Estimates from a network trained on simulations (not calculations).

crystal  theory  remark  result
monoclinic PrNbO4(110)/wurtzite-stannite Cu2HgSiS4(110) heterojunction  ML-r²SCAN+rVV10 with HSE06 band edges  4f levels left out  valence band discontinuity ΔEv (positive if higher in PrNbO4) -1.73 eV
P213 FeSi(100) on R3c LiTaO3(11-20)  ML-r²SCAN+rVV10 with HSE06 band edges  -  valence band discontinuity ΔEv (positive if higher in FeSi) 3.36 eV
I4/mmm Ba2ZnN2(101) on P63/mmc CaIn2P2(0001)  ML-r²SCAN+rVV10 with HSE06 band edges  -  valence band discontinuity ΔEv (positive if higher in Ba2ZnN2) -0.64 eV
trigonal SrSb2O6(11-20)/hexagonal WSe2(0001) heterojunction  ML-r²SCAN+rVV10 with HSE06 band edges  -  valence band discontinuity ΔEv (positive if higher in SrSb2O6) -3.52 eV
Fm-3m KH(100) on Pnma Ca2Ge(001)  ML-r²SCAN+rVV10 with HSE06 band edges  -  valence band discontinuity ΔEv (positive if higher in KH) -3.59 eV
BaSnF6(10-10) [R-3m]/tetragonal Zr3GeO8(001) heterojunction  ML-r²SCAN+rVV10 with HSE06 band edges  -  valence band discontinuity ΔEv (positive if higher in BaSnF6) -2.63 eV
cubic Ar(100)/monoclinic Ag2ZnSiO4(010) heterojunction  ML-r²SCAN+rVV10 with HSE06 band edges  -  valence band discontinuity ΔEv (positive if higher in Ar) -4.40 eV
orthorhombic AgCuS(001)/zircon-type HfSiO4(101) heterojunction, fit 2  ML-r²SCAN+rVV10 with HSE06 band edges  -  valence band discontinuity ΔEv (positive if higher in AgCuS) 2.76 eV